Rough figures, taken from calculations and perturbed at random

compound	space group	system	method	remark	result
Ga2O3	C2/m	S migration by the vacancy mechanism, β-phase, on O's site, paired with a vacancy of O, charge 0	approximate DFT (r2SCAN)	-	migration barrier along [0 1 0] 3.47 eV
zinc-blende BN	F$\bar{4}$3m, cubic	diffusion of the $\mathrm{C_{N}}$-$\mathrm{V_{N}}$ complex, neutral	approximate DFT (r2SCAN)	-	migration barrier for 3D diffusion 7.28 eV
Si	-	interstitial Hf ($\mathrm{Hf_{i}}$) diffusion, +1 charge state, unpaired electrons: 3	approximate hybrid DFT (HSE06)	If the spin changes on the way, to 1 unpaired electrons, the barrier in r2SCAN could be as low as 2.18 eV; If the spin changes on the way, to 1 unpaired electrons, the barrier in HSE06 could be as low as 2.21 eV	migration barrier for 3D diffusion 2.62 eV
α-quartz O$_2$Si	P3$_2$21, trigonal	interstitial He ($\mathrm{He_{i}}$) diffusion, neutral	approximate DFT (r2SCAN)	-	migration barrier along [0 0 1] 0.18 eV
θ-Al$_2$O$_3$	C2/m, monoclinic	interstitial Ni ($\mathrm{Ni_{i}}$) diffusion, +2 charge state, unpaired electrons: 2	approximate hybrid DFT (HSE06)	-	migration barrier along [0 1 0] 0.49 eV
GaN	P63mc	Br migration by the interstitial mechanism, wurtzite, charge +1	approximate DFT (r2SCAN)	In r2SCAN a form with the displaced host atom further from the guest, or the host further rearranged, lies up to 0.2 eV below the lowest compact form	(0 0 1) in-plane migration barrier 1.38 eV
bulk 2H-MoS$_2$	P6$_3$/mmc, hexagonal	interstitial Fe ($\mathrm{Fe_{i}}$) diffusion, neutral, unpaired electrons: 2	approximate hybrid DFT (HSE06)	By the program's test, r2SCAN's top is a crossing of two electronic states, and not a smooth saddle; In r2SCAN, at the highest saddle, 1.0 electrons are in levels that lie above the host's conduction edge or under 0.15 eV below it, so they may be the host's, and the defect may not hold this charge there	(0 0 1) in-plane migration barrier 0.4 eV
fluorite-type CaF$_2$	Fm$\bar{3}$m, cubic	diffusion of the $\mathrm{Cd_{Ca}}$-$\mathrm{V_{Ca}}$ complex, -2 charge state	approximate hybrid DFT (HSE06)	-	migration barrier for 3D diffusion 2.33 eV